Values estimated by a neural network for possibly hypothetical materials:

When SrMoO4(001)/Gd3BiO3(100) is calculated with ML-r2SCAN+rVV10 (remark: this method failed a lab check), the interfacial work of separation is 1.0 J m-2. We ran ML-r2SCAN+rVV10 on Ag(100)/AgScSe2(10-12) (remark: this method failed a lab check) and found that its interfacial work of separation is 1.2 J m-2. We ran ML-r2SCAN+rVV10 on Ta2Ni(110)/Ge(110) (remark: this method failed a lab check) and found that its interfacial work of separation is 3.9 J m-2. When P-3m1 TiSe2(0001) on Fm-3m MgO(100) is calculated with ML-r2SCAN+rVV10 (remark: this method failed a lab check), the interfacial work of separation is 0.4 J m-2. When Fd-3m Pd13Te3(100) on Cmcm BaPd(010) is calculated with ML-r2SCAN+rVV10 (remark: this method failed a lab check), the interfacial work of separation is 2.1 J m-2. We ran ML-r2SCAN+rVV10 on Cr(100)/LaGaO3(100) (remark: this method failed a lab check) and found that its interfacial work of separation is 2.0 J m-2. We ran ML-r2SCAN+rVV10 on P-3m1 ZrS2(0001) on I41/amd TiO2(112) (remark: this method failed a lab check) and found that its interfacial work of separation is 0.3 J m-2. We ran ML-r2SCAN+rVV10 on I-42m Cu2CdSnS4(001) on Pnma BaI2(100) (remark: this method failed a lab check) and found that its interfacial work of separation is 0.3 J m-2.